Estimates for ideal, clean interfaces

* Co₂Al₉(101)/Ta₂C(011̄1): surrogate r2SCAN+rVV10 ideal work of separation (W_sep) 3.5 J/m2
* TiSi₂(001) (Cmcm)/SrAu₂O₄(112): surrogate r2SCAN+rVV10 (remark: this method failed a lab check: work of separation) ideal work of separation (W_sep) 3.41 J/m2
* Cr₃Si(110)/TmTl(111): surrogate r2SCAN+rVV10 ideal work of separation (W_sep) 3.24 J/m2
* Hf(0001) bonded to SiO₂(110) (rutile structure): surrogate r2SCAN+rVV10 (remark: this method failed a lab check: a work of adhesion's change between two substrates) separation work 2.15 J/m2